Rough figures, taken from calculations and perturbed at random.

In the approximate HSE06 hybrid DFT description of the V_O-F_O associate in A-lanthana, the trap level E_t − E_v (2−/3−) is about 5.2 eV.
Applied to Fe in place of Ga or In at the interface of In0.5Ga0.5As on InP(001) (1.43×10¹⁴ per cm²), approximate HSE06 hybrid DFT gives the segregation energy E_seg from the InP interior as 0.0 eV.
According to approximate HSE06 hybrid DFT, the highest transition state energy for dopant hopping for diffusion of Zn-site Ti via Zn vacancies in zinc telluride (ZnTe) (neutral charge state) equals 0.6 eV.
Density functional theory with approximate HSE06 hybrid DFT puts the binding energy of the complex for p-type limit, E_F = E_v (positive = bound) for the P_Te-In_Cd associate in cadmium telluride (CdTe) (remark: the host may rearrange around P_Te(+1)) at about 0.33 eV.
What does approximate r2SCAN meta-GGA give for the energy at the substitutional site in the third Si atomic layer relative to the main interface site of substitutional P on Ge or Si sites at the Si0.5Ge0.5/Si(001) interface (1.69 x 10^14 cm^-2) (remark: the alloy is an ordered stand-in)? 0.0 eV.
Method: approximate r2SCAN meta-GGA; property: metastable trap level E_t − E_v (2−/3−); structure: the Y_La-Ge_La associate in hexagonal lanthana (P-3m1) (remark: the host may rearrange around Ge_La–Y_La(-3)); value: about 3.20 eV.
In approximate r2SCAN+rVV10 with HSE06 band edges, the conduction-band edge of CdBr2 above that of MoSi2N4 associated with CdBr2 on MoSi2N4 is about -0.11 eV.
With exchange and correlation described by approximate r2SCAN meta-GGA, the migration barrier ΔE_m in all three dimensions (upper limit) for diffusion of O-site F via O vacancies in germania (GeO2) (P4_2/mnm, rutile, 3+ charge state) (remark: The guest and the vacancy have formal charges of one sign, so they may repel, and be kept together only by the definition) is 1.73 eV.
Based on approximate r2SCAN meta-GGA, the binding energy of the complex for Ga_Si⁻ + P_Ge⁺ -> (Ga_Si-P_Ge)⁰ (positive = bound) for the P_Ge-Ga_Si associate in zinc-blende Si0.5Ge0.5 (ordered alloy) is estimated at 0.2 eV.
The short answer is that the approximate r2SCAN+rVV10 with HSE06 band edges valence-band edge of ZrNI above that of PtSe2 for PtSe2 on ZrNI (remark: this method failed a lab check: barrier for holes) is about 0.84 eV.
The approximate HSE06 hybrid DFT prediction for the binding energy of the complex for neutral pair from neutral constituents (positive = bound) of the V_W-Cl_Se associate in 2H-tungsten diselenide is about 2.54 eV.
The short answer is that the approximate dielectric-dependent hybrid + SOC conduction-band edge of KTa0.75Sb0.25O3 above that of Na0.5Ag0.5TaO3 for the Na0.5Ag0.5TaO3/KTa0.75Sb0.25O3 interface on KTaO3(001) (remark: this method failed a lab check: barrier for electrons) is -0.18 eV.
For Au hopping between interstitial positions in STO (SrTiO3) (I4/mcm, tetragonal, 1+ charge state), the three-dimensional migration energy expected from approximate HSE06 hybrid DFT is 1.75 eV.
Based on approximate HSE06 + SOC, the conduction-band edge of AlP above that of ZnS0.9375Te0.0625 for the ZnSTe (6.25% Te)/AlP interface on Al0.9375Ga0.0625P(110) (remark: this method failed a lab check: barrier for electrons) is estimated at -0.42 eV.
Approximate r2SCAN+rVV10 with HSE06 band edges predicts the conduction-band edge of ZnAl2S4 above that of BaNiO3 for Fd-3m ZnAl2S4 (100) deposited on P6_3/mmc BaNiO3 (11-20) to be about -0.62 eV.
Within the approximate r2SCAN meta-GGA approximation, the (1 0 0) in-plane migration barrier (upper bound) for Ar hopping between interstitial positions in aluminum oxide (Al2O3) (C2/m, θ-phase, neutral charge state) takes the value about 3.0 eV.
As for Ga- or In-site Be at the In0.25Ga0.75N-on-GaN(0001) interface (2.85 x 10^14 cm^-2), the segregation energy E_seg from the GaN interior with approximate HSE06 hybrid DFT comes out at -0.3 eV.
If you need the trap level E_t − E_v (0/−) for the F_O-F_O associate in monoclinic zirconium dioxide (P2_1/c) (remark: at or just beyond a band edge in HSE06), approximate HSE06 hybrid DFT gives 4.88 eV.
